Q: What is the ML-estimated melting point of Y$_2$Br$_3$N?
A: 1500 K.